Approximate values from a learned model for known or invented materials (not simulated directly)

| compound | symmetry | system | theory | remark | result |
|---|---|---|---|---|---|
| triclinic Ca2Ge4Ni10Ru | P-1, #2 | - | ML-r2SCAN | - | interband ε2 at 3 eV 10.3 |
| Zr2PdRh | Cmmm | - | ML-r2SCAN | - | C12 141 GPa |
| trigonal In19Sr6Zn11 | P3m1, #156 | - | ML-r2SCAN | - | visible transmittance T_vis at a film thickness of 10 nm 14.8 % |
| tetragonal Al2Cs6Ga2PtS10 | P42/n, #86 | Pt-on-Ga antisite, under the most favorable growth conditions for the defect | ML-r2SCAN with HSE06 band edges | further charges may be stable | charge-state +2 formation energy (EF at the VB maximum) 0.91 eV |
| monoclinic As3La6SSe2 | C2/m, #12 | - | ML-r2SCAN+rVV10 | - | total DOS at the Fermi energy calculated with SOC 0.374 per eV per atom |
| cubic AgPdZr2 | Fm-3m, #225 | - | ML-r2SCAN | - | ε2 at 633 nm 8.9 |
| trigonal CsF6O6Sc3Si2 | P-3m1, #164 | - | ML-r2SCAN shifted to the HSE06 gap | - | direct absorption onset at α = 1 μm⁻¹ 6.79 eV |
| CaY2S4 | Pnma | - | ML-r2SCAN | - | ε0 − ε∞ 9.6 |
| orthorhombic CuNi2Ti | Pmmn, #59 | - | ML-r2SCAN | - | B/G 2.72 |
| rhombohedral strontium nitride bromide (Sr2NBr) | R-3m, #166 | - | ML-r2SCAN with spin–orbit coupling | - | CB spin splitting 0.0 meV |
| Li7N2Br | R3m | - | ML-r2SCAN | - | mh* (∥ c) 9.9 m0 |
| V(110) on BN(110) (zinc blende structure) | - | - | ML-r2SCAN+rVV10 | - | interface spacing 1.81 Å |
| tetragonal BLiSe4Si | I-4, #82 | (001) slab, from the bulk band edges | ML-HSE06 | - | electron affinity 3.57 eV |
| orthorhombic Pb3S7Th | Imm2, #44 | - | ML-r2SCAN+rVV10 | - | n-type DOS effective mass 1.37 m0 |
| orthorhombic Ba2NbO9WY | Pbca, #61 | - | ML-r2SCAN shifted to the HSE06 gap | - | real part of the complex refractive index at 589 nm 2.15 |
| Sr4Ta6O19 | I23 | - | ML-r2SCAN | - | cV(298 K) 0.322 kJ/(kg K) |